Surrogate-model predictions

[ML-HSE06] diamond, complex of Al at a C site and a Pt atom occupying a C site (remark: shallow levels aren't counted): ε(-2/-3) above the valence band maximum = 4.99 eV
[surrogate HSE06] monoclinic HfO2, first-neighbour pair formed by the Cr interstitial and the V_O defect (remark: shallow levels aren't counted): +1/0 charge-state transition energy above the VBM = 4.02 eV